| Compound | Method | Remark | ΔE<sub>f</sub> [eV per atom] |
|---|---|---|---|
| amorphous Ti55Si45 oxynitride with 47% N | ML-r2SCAN+rVV10 | a learned potential made the glass | -2.23 |
| amorphous Fe64P29Ga7 | ML-r²SCAN | a learned potential made the glass | -0.15 |
| amorphous Si71N19H6O4 at 1.530 g/cm³ | ML-r2SCAN+rVV10 | a learned potential made the glass | -0.11 |
| a-Nb<sub>18</sub>Ge<sub>36</sub>Sb<sub>19</sub>Te<sub>27</sub> (at.%) | ML-r2SCAN+rVV10 | a learned potential made the glass | -0.03 |
| W<sub>71</sub>Nb<sub>14</sub>B<sub>15</sub> metallic glass (at.%) | ML-r²SCAN | a learned potential made the glass | 0.22 |
| a-(ZrO<sub>2</sub>)<sub>0.857</sub>(ZnO)<sub>0.082</sub>(TeO<sub>2</sub>)<sub>0.041</sub>(B<sub>2</sub>O<sub>3</sub>)<sub>0.02</sub> | ML-r2SCAN+rVV10 | a learned potential made the glass | -3.41 |
| a-Sn<sub>33</sub>Ge<sub>22</sub>Te<sub>45</sub> (at.%) | ML-r2SCAN+rVV10 | a learned potential made the glass | -0.02 |
| a-Y<sub>44</sub>Co<sub>12</sub>N<sub>32</sub>H<sub>12</sub> (at.%, mass density 2.604 g cm⁻³) | ML-r2SCAN+rVV10 | a learned potential made the glass | -1.10 |